Surrogate-model predictions

| formula | theory | remark | result |
|---|---|---|---|
| magnesium(0001)/Sr-terminated cubic perovskite-type strontium molybdate(IV) (001) interface | surrogate r2SCAN+rVV10 | this method has passed no lab check, and failed one on pairs that react | reversible work per unit area to separate the interface into two free surfaces 0.87 J m⁻² |
| L12 NbIr3(110)/cubic Li2AgSb(110) | surrogate r2SCAN+rVV10 | this method failed a lab check: work of separation | work per unit area to separate the interface into two free surfaces 3.15 J m⁻² |
| B2 VTc(111)/C15 YNi2(100) | surrogate r2SCAN+rVV10 | - | work per unit area to separate the interface into two free surfaces 3.93 J m⁻² |
| P-3m1 TiSe2(0001) on Fm-3m Co2MnAl(100) | surrogate r2SCAN+rVV10 | - | work per unit area to separate the interface into two free surfaces 1.75 J m⁻² |